Compound; Symmetry; Method; Remark; Result
TmAu(111) [Pm-3m] on GaO2H(100) [Pnma]; -; ML-r²SCAN+rVV10; this method failed a lab check; work of separation (WoS) 2.17 J/m2
AuCu3 on diamond(110); -; ML-r²SCAN with HSE06 band edges; this method failed a lab check; n-type SBH 4.03 eV
MoSn2Pd2S6; C2/m, #12; ML-DFT-r2SCAN; -; K0 48.8 GPa
La3Sc6B6As5N10; P-1, #2; ML-DFT-HSE06; -; estimated Eg 0.87 eV
AgPb4S5 (001); C2/m, #12; ML-r²SCAN+rVV10; -; work function φ 4.88 eV
a-Ga12.6Sn11Zn7.9In7.9O60.6; -; ML-DFT-r2SCAN; a learned potential made the glass; static dielectric constant ε0 14.0
amorphous Ge96Zr4 oxide; -; ML-r²SCAN+rVV10; a learned potential made the glass; elastic modulus (E) 44.3 GPa
FeAlS2; I-42d, #122; ML-DFT-r2SCAN; -; r2SCAN high-frequency relative permittivity 6.96
bilayer VTe4I; -; ML-r²SCAN+rVV10; this method failed a lab check; reversible work of separation per unit interface area 0.289 J/m2
Gd2Ni3Si; P63/mmc, #194; ML-r²SCAN+rVV10; -; ΔHf -0.57 eV/atom
Ge22H16BrCl3; C2/c, #15; ML-r²SCAN+rVV10; -; effective mass of a hole (m*h) 1.31 m_e
K3BSe3; P21/c; ML-DFT-HSE06; -; electronic part of the relative permittivity (εel) 3.53